Estimates for ideal, clean interfaces

Within surrogate r2SCAN+rVV10, Pm-3n V3Sb(110) on R-3m PtCoO2(0001) is found to have a work of separation of 7.22 J/m².
cubic Fe(110) covered by hexagonal Ru(0001) was studied in surrogate r2SCAN+rVV10, where its work of separation equals 5.51 J/m².
Within surrogate r2SCAN+rVV10, monoclinic HgCdO2(010) covered by fcc Pt(111) (remark: this method failed a lab check: work of separation) is found to have a work of separation of 1.44 J/m².
Within surrogate r2SCAN+rVV10, fcc Th(111) covered by tetragonal MoSi2(001) is found to have a work of separation of 3.54 J/m².
Within surrogate r2SCAN+rVV10, V(110) on TiSi-ended Ti5Si3(10−11) (Mn5Si3 structure) (remark: this method has passed no lab check, and failed one on pairs that react) is found to have a work of separation of 3.94 J/m².
Within surrogate r2SCAN+rVV10, cubic CaO(100) covered by monoclinic LaVO4(010) is found to have a work of separation of 0.71 J/m².
P6/mmm YbSi2(10-11) on Pnma PrScO3(100) was studied in surrogate r2SCAN+rVV10 (remark: this method failed a lab check: work of separation), where its work of separation equals 1.44 J/m².
P63/mmc Zn(0001) on P-3m1 Zr5Te6(10-11) was studied in surrogate r2SCAN+rVV10, where its work of separation equals 0.65 J/m².
HfO2(011) [Pbca] covered by fcc Pt(111) was studied in surrogate r2SCAN+rVV10 (remark: this method failed a lab check: work of separation), where its work of separation equals 1.58 J/m².
Within surrogate r2SCAN+rVV10, tetragonal PaAs2(001) covered by cubic TbHg(100) is found to have a work of separation of 2.44 J/m².
δ-NbN(100) covered by hexagonal Hf5Al3N(10-10) was studied in surrogate r2SCAN+rVV10, where its work of separation equals 2.45 J/m².
half-Heusler LiAlSi(110) covered by hexagonal MnBi(10-10) was studied in surrogate r2SCAN+rVV10 (remark: this method failed a lab check: work of separation), where its work of separation equals 1.38 J/m².